Estimated by a model fitted to DFT

surrogate r²SCAN+rVV10 predicts that Cmcm La₃TaO₇(001) covered by P-6m2 TaN(10-11) (remark: this method failed a lab check: work of separation) has a W_sep of 2.98 J m⁻². surrogate r²SCAN+rVV10 predicts that P4₂/mnm FeGa₃(101) covered by Fd-3m Ti₂C(110) (remark: this method failed a lab check: work of separation) has a W_sep of 4.36 J m⁻².